Estimated by a model fitted to DFT

Formula, Functional, Remark, Result
CuZn(110) on HfO2(100) (polar orthorhombic hafnia structure), ML-predicted r2SCAN+rVV10, this method failed a lab check: a work of adhesion's change between two substrates, separation work 0.96 J m-2
B2 ThTe(111)/delafossite PtCoO₂(011̄2) interface, ML-predicted r2SCAN+rVV10, -, ideal work of separation (W_sep) 3.27 J m-2